Estimated by a model fitted to DFT

ML-estimated r2SCAN+rVV10 predicts that Mo(111)/NiSi2(111) has an ideal work of separation of 4.09 J m-2. ML-estimated r2SCAN+rVV10 gives PrH2(111)/RbDyO2(10-14) (remark: this method failed a lab check: work of separation) an ideal work of separation of 0.96 J m-2. ML-estimated r2SCAN+rVV10 predicts that P63mc MoN(10-10) on P-6m2 LiPd(10-10) has an ideal work of separation of 2.76 J m-2. ML-estimated r2SCAN+rVV10 gives R-3m PtCoO2(11-20) on P6/mmm TaB2(0001) an ideal work of separation of 4.24 J m-2. ML-estimated r2SCAN+rVV10 gives Mg(10-10)/Ni(100) an ideal work of separation of 3.19 J m-2. ML-estimated r2SCAN+rVV10 gives IrF3(10-14)/ferroelectric orthorhombic HfO2(110) an ideal work of separation of 3.15 J m-2. ML-estimated r2SCAN+rVV10 gives Pd2Ge(10-10)/MoP(0001) an ideal work of separation of 4.03 J m-2. ML-estimated r2SCAN+rVV10 gives Ti5Al2C3(0001)/B6P(01-12) (remark: this method failed a lab check: work of separation) an ideal work of separation of 5.32 J m-2. ML-estimated r2SCAN+rVV10 gives Ca3BiN(110)/Ca4Bi2O(001) an ideal work of separation of 0.58 J m-2. ML-estimated r2SCAN+rVV10 predicts that CuAu3(110)/AuSn(10-11) has an ideal work of separation of 1.97 J m-2. ML-estimated r2SCAN+rVV10 gives I4/mcm RbN3(100) on P63mc MgTe(10-10) an ideal work of separation of 0.45 J m-2. ML-estimated r2SCAN+rVV10 predicts that R-3m PtCoO2(01-12) on Ibam Ba2ZnAs2(110) (remark: this method failed a lab check: work of separation) has an ideal work of separation of 1.14 J m-2. ML-estimated r2SCAN+rVV10 gives Th(111)/Os(0001) an ideal work of separation of 4.29 J m-2. ML-estimated r2SCAN+rVV10 gives Nb3Sn(110)/Si3Ge(112) [diamond structure (110)] (remark: this method failed a lab check: work of separation) an ideal work of separation of 4.61 J m-2. ML-estimated r2SCAN+rVV10 predicts that AgAlSe2(101)/CaSe(100) has an ideal work of separation of 0.46 J m-2. ML-estimated r2SCAN+rVV10 gives TaMoN(001)/NaCl(100) (remark: this method failed a lab check: work of separation) an ideal work of separation of 0.46 J m-2. ML-estimated r2SCAN+rVV10 predicts that P63/mmc Hf(10-10) on Fm-3m HgPo(100) has an ideal work of separation of 2.83 J m-2. ML-estimated r2SCAN+rVV10 predicts that MgF2(100)/GeS(100) has an ideal work of separation of 0.28 J m-2. ML-estimated r2SCAN+rVV10 gives Ir(111)/Sc3InN(111) an ideal work of separation of 5.05 J m-2. ML-estimated r2SCAN+rVV10 gives TiAl(101)/CuAu3(110) an ideal work of separation of 3.24 J m-2. ML-estimated r2SCAN+rVV10 predicts that CoSi(111)/YbIn(111) has an ideal work of separation of 2.79 J m-2. ML-estimated r2SCAN+rVV10 gives P63/mmc Ta3AlC2(0001) on P4/mmm CoPt(100) an ideal work of separation of 5.81 J m-2. ML-estimated r2SCAN+rVV10 predicts that Dy2O3(110)/YAlO3(100) has an ideal work of separation of 2.32 J m-2. ML-estimated r2SCAN+rVV10 predicts that LaCd(111)/HgIn(01-12) has an ideal work of separation of 2.05 J m-2. ML-estimated r2SCAN+rVV10 gives CuGaS2(101)/cubic CdS(110) an ideal work of separation of 0.77 J m-2. ML-estimated r2SCAN+rVV10 predicts that NdZn(110)/AlB2-type YSi2(11-20) has an ideal work of separation of 1.93 J m-2. ML-estimated r2SCAN+rVV10 predicts that Nd2O2S(0001)/SrSb2O6(10-11) has an ideal work of separation of 1.54 J m-2. ML-estimated r2SCAN+rVV10 predicts that Fm-3m Cu(100) on Pnnm Pd2B(010) has an ideal work of separation of 2.65 J m-2. ML-estimated r2SCAN+rVV10 gives Al(111)/IrO2(110) (rutile type) (remark: this method has passed no lab check, and failed one on pairs that react) an ideal work of separation of 3.52 J m-2. ML-estimated r2SCAN+rVV10 gives Zr(0001)/NbC(110) (rock salt type) (remark: this method has passed no lab check, and failed one on pairs that react) an ideal work of separation of 5.03 J m-2. ML-estimated r2SCAN+rVV10 gives Ti2GaN(0001)/Au(110) an ideal work of separation of 4.22 J m-2. ML-estimated r2SCAN+rVV10 gives YMg(100)/Cu(111) an ideal work of separation of 2.74 J m-2.